| compound | symmetry | method | result |
|---|---|---|---|
| Ca2GeRh3 | Fmmm | ML-r²SCAN | plasma energy 3.61 eV |
| Y3Co2Al | P4/mmm | ML-r²SCAN | plasma energy 3.39 eV |
| Ca5Nb4 | P21/c | ML-r²SCAN | plasma energy 1.72 eV |
| La6RhPd2 | P21/c | ML-r²SCAN | plasma energy 1.77 eV |
| Y3Mg10Tc4Ge6Ir12 | P312 | ML-r²SCAN | plasma energy 2.33 eV |
| Ca2Pt4Ge3 | Cmce | ML-r²SCAN | plasma energy 3.71 eV |
| In3WO6 | Ia-3d | ML-r²SCAN | plasma energy 1.57 eV |
| Ta4PtC3 | P63/mmc | ML-r2SCAN, from the Fermi surface | directionally averaged Drude plasma energy 4.23 eV |